{"formula": "Bi2Te3 monolayer on a Mo(110) electrode", "xc": "ML-r²SCAN+rVV10", "unrelaxed work of separation [J/m²]": 3.1}
{"formula": "Mg2Zn2SeSO2", "sg": "P-4m2", "xc": "ML-HSE06 with spin-orbit coupling where it matters, over all directions", "electron effective mass [m_e]": 0.25}
{"formula": "AgHg4SbTe3", "sg": "Pmc2_1, #26", "xc": "ML-r²SCAN+rVV10", "bulk modulus [GPa]": 40}
{"formula": "amorphous Ge28As22In3Se47", "xc": "ML-r2SCAN", "remark": "a learned potential made the glass", "static dielectric constant": 13}
{"formula": "Ru4CO", "sg": "P2_1/c, #14", "xc": "ML-r²SCAN, quasi-harmonic to first order", "mean linear thermal expansion at 300 K by r2SCAN [10⁻⁶/K]": 6}
{"formula": "β-Al0.25In0.25Ga1.5O3–β-AlIn0.25Ga0.75O3 heterointerface on β-AlGaO3(010)", "xc": "an ML model of a dielectric-dependent hybrid + spin-orbit coupling", "remark": "this method failed a lab check", "electron barrier from the first layer into the second [eV]": 0.7}
{"formula": "YRh5 on AlN(0001)", "xc": "ML-r²SCAN with HSE06 band edges", "remark": "this method failed a lab check", "electron barrier [eV]": 3.0}
{"formula": "amorphous Zr60Al25Si8Pd7 oxide", "xc": "ML-r2SCAN", "remark": "a learned potential made the glass", "static dielectric constant": 18}
{"formula": "TiNb5Sc10As4", "sg": "P4/m, #83", "xc": "ML-r2SCAN", "formation energy [eV/atom]": -0.6}
{"formula": "Cu4I3F (102)", "sg": "I-42m, #121", "xc": "ML-r2SCAN", "ionization potential [eV]": 4.9}
{"formula": "Fe3Al(110) on Ca3BiN(110)", "xc": "ML-r²SCAN+rVV10", "remark": "this method failed a lab check", "work of separation [J/m²]": 1.2}
{"formula": "a-Si–Ta–O–N (32 at.% Si, 2 at.% Ta, 59.3 at.% O and 6.6 at.% N)", "xc": "ML-r2SCAN", "remark": "a learned potential made the glass", "formation energy [eV/atom]": -2.7}